Surrogate-model predictions for materials that may not exist (not first-principles results).

- ZrTa4ZnCu2Ru3 (space group Amm2): ML-r2SCAN ε_2^inter(3 eV) 21.0
- Ca2MgPt4Ge3 (space group P-4m2): ML-r2SCAN ε_2^inter(3 eV) 7.68